Tl₃Ag₂F₁₁ features an ML-estimated energy of formation of -1.81 eV/at..